Estimated by a model fitted to DFT

{"compound": "R-3c Ti2O3(11-20) on Fm-3m Ir(100)", "method": "ML-estimated r²SCAN+rVV10", "work of separation [J/m²]": 3.12}
{"compound": "BaTe₃ (100) on BaS₃ (100)", "method": "ML-estimated r²SCAN+rVV10", "work of separation [J/m²]": 0.44}
{"compound": "Ru (0001) on HgIn (11-20)", "method": "ML-estimated r²SCAN+rVV10", "work of separation [J/m²]": 2.41}
{"compound": "PdHg (101) on HfS₂ (0001)", "method": "ML-estimated r²SCAN+rVV10", "remark": "this method failed a lab check: work of separation", "work of separation [J/m²]": 0.64}
{"compound": "BaMoO₃ (111) on Na (110)", "method": "ML-estimated r²SCAN+rVV10", "work of separation [J/m²]": 0.96}
{"compound": "SrHfO₃ (101) on orthorhombic perovskite BaTiO₃ (100)", "method": "ML-estimated r²SCAN+rVV10", "work of separation [J/m²]": 3.09}
{"compound": "LaNi₂ (110) on CuInSe₂ (101)", "method": "ML-estimated r²SCAN+rVV10", "remark": "this method failed a lab check: work of separation", "work of separation [J/m²]": 2.25}
{"compound": "BaSiO₃ (001) on La₂Pd₂O₅ (100)", "method": "ML-estimated r²SCAN+rVV10", "work of separation [J/m²]": 0.93}
{"compound": "Fm-3m LaMg3(111) on F-43m AgI(110)", "method": "ML-estimated r²SCAN+rVV10", "remark": "this method failed a lab check: work of separation", "work of separation [J/m²]": 1.65}
{"compound": "Ca (111)/YF₃ (111) (β-YF3 structure) interface", "method": "ML-estimated r²SCAN+rVV10", "remark": "this method failed a lab check: a work of adhesion's change between two substrates", "work of separation [J/m²]": 0.93}
{"compound": "LaNi₂ (110) on LaRh₂ (110)", "method": "ML-estimated r²SCAN+rVV10", "work of separation [J/m²]": 3.71}
{"compound": "Co₂FeAl (100) on ZrPtGe (100)", "method": "ML-estimated r²SCAN+rVV10", "work of separation [J/m²]": 4.41}
{"compound": "P-3m1 Ti2O(0001) on Pm-3m TlCl(110)", "method": "ML-estimated r²SCAN+rVV10", "remark": "this method failed a lab check: work of separation", "work of separation [J/m²]": 1.68}
{"compound": "YCu₅ (0001) on PbCl₂ (001)", "method": "ML-estimated r²SCAN+rVV10", "remark": "this method failed a lab check: work of separation", "work of separation [J/m²]": 1.06}
{"compound": "ScPt₃ (100) on hexagonal YSi₂ (10-10)", "method": "ML-estimated r²SCAN+rVV10", "work of separation [J/m²]": 5.08}
{"compound": "IrGe₄ (10-11) on MoSi₂ (001)", "method": "ML-estimated r²SCAN+rVV10", "work of separation [J/m²]": 2.59}
{"compound": "Fm-3m Li2Se(111) on P-3m1 CaCd2As2(0001)", "method": "ML-estimated r²SCAN+rVV10", "work of separation [J/m²]": 0.91}
{"compound": "TaIr₃ (111) on Ta₂C (0001)", "method": "ML-estimated r²SCAN+rVV10", "work of separation [J/m²]": 6.13}
{"compound": "CaPtF₆ (01-12) on PbTe (110)", "method": "ML-estimated r²SCAN+rVV10", "work of separation [J/m²]": 0.52}
{"compound": "TbTe (100) on LaNi₂ (111)", "method": "ML-estimated r²SCAN+rVV10", "work of separation [J/m²]": 1.4}
{"compound": "Hf (0001) on SiO₂ (101) [P4₁2₁2]", "method": "ML-estimated r²SCAN+rVV10", "remark": "this method failed a lab check: work of separation", "work of separation [J/m²]": 3.02}
{"compound": "ZrB₁₂ (110) on Cu₂SiS₃ (010)", "method": "ML-estimated r²SCAN+rVV10", "remark": "this method failed a lab check: work of separation", "work of separation [J/m²]": 2.33}
{"compound": "PdCoO₂ (0001) on Na₃As (10-10)", "method": "ML-estimated r²SCAN+rVV10", "remark": "this method failed a lab check: work of separation", "work of separation [J/m²]": 2.07}
{"compound": "body-centered cubic W (100) on Mo₃Ga (100)", "method": "ML-estimated r²SCAN+rVV10", "work of separation [J/m²]": 5.67}